These calculated values have been blurred a little, so none is exact

Compound & Case & Theory & Result \\
\hline
2H-WSe2 & H at an interstitial site and one Cl atom in place of a host Se atom on neighbouring sites & approximate HSE06 & binding energy (positive if they attract) (Fermi level at the conduction band's bottom) 0.92 eV \\
crystalline InGaZnO4, with Ga and Zn ordered in rows & nearest-neighbor pair of an O_i interstitial and an O interstitial & approximate HSE06 & binding energy (positive if they attract) (Fermi level at the valence band's top) -0.36 eV \\
4H-SiC & C_i interstitial next to a F_i interstitial & approximate HSE06 & stabilization energy of the pair in C_i(-1) + F_i(-1) → C_i–F_i(-2) 0.94 eV \\
α-quartz SiO2 & interstitial K atom and a single C atom replacing O on neighbouring sites & approximate HSE06 & equilibrium binding energy at mid-gap 0.62 eV \\